Estimated by a model fitted to DFT

compound	symmetry	system	functional	result
monoclinic ZrO2	P21/c	Ca on Zr's site next to interstitial Na	ML-predicted DFT-HSE06	binding energy (positive if they attract) (Fermi level at mid-gap) 0.67 eV
2H-tungsten disulfide	-	nearest-neighbor Mg_W–Coᵢ pair	ML-predicted DFT-HSE06	binding energy (positive if they attract) (Mg_W(-3) + Co_i(+1) → Mg_W–Co_i(-2)) 1.75 eV
rhombohedral lanthanum aluminate	R3̄c	nearest-neighbor Ca_La–Sc_La pair	estimated DFT-HSE06	binding energy (positive if they attract) (Ca_La(0) + Sc_La(0) → Ca_La–Sc_La(0)) 0.18 eV
monoclinic HfO2	P21/c	B on Hf's site next to a vacancy of Hf	ML-estimated DFT-HSE06	binding energy (positive if they attract) (B_Hf(-1) + v_Hf(-4) → B_Hf–v_Hf(-5)) 0.41 eV